Estimates from a network trained on simulations

Cs2Ge7Sb8Te3C8 (P-42m)
functional: ML-r²SCAN
cell volume per atom: 28 Å³ per atom

LaSbF7 (P21/c)
functional: ML-HSE06+D3
cell volume per atom: 16 Å³ per atom

Sc10Fe13N27 (C2/m)
functional: ML-GGA-PBEsol
cell volume per atom: 9.9 Å³ per atom

CsFeLuH6 (P312)
functional: ML-r2SCAN+rVV10
cell volume per atom: 13 Å³ per atom